Estimates, from a fitted model

ML-estimated room-temperature thermal conductivity [W/(cm K)]:
CrFeAg2 is 0.187
Ca₂.₈₇Fe₀.₁₃Al₂Si₃O₁₂H₀.₂₈ is 0.057
La₀.₀₅Ca₀.₉₅Au₅ is 0.51
Ba₃EuP₃ is 0.0103
NiEuP [P6₃/mmc, no. 194] is 0.100
LuTbO₃ [Pnma, no. 62] is 0.0232
PbGaB0.98La0.02O4 is 0.0194
Cu2SiTe3 is 0.0275
Sr₀.₉₉₅Ca₀.₀₀₅H₀.₀₇F₁.₉₃ is 0.0428
Ni₀.₂₅TiS₁.₉₉Eu₀.₀₁ [P-3m1, no. 164] is 0.0180
MoGaLiF₁₀ is 0.0162
SnMgAs₂ [I-42d, no. 122] is 0.055
NiGaSb is 0.395
Rb2In2S5Pb is 0.0070
LiY₀.₆₂Lu₀.₃₈F₄ is 0.0428
AuSCl₇ is 0.0093